Surrogate-model predictions for possibly hypothetical materials (not first-principles results).

We ran ML-DFT-r2SCAN on RbBeCu$_4$Sn intermetallic in Pnma and found that its ε$_2$^inter(3 eV) is 8.6.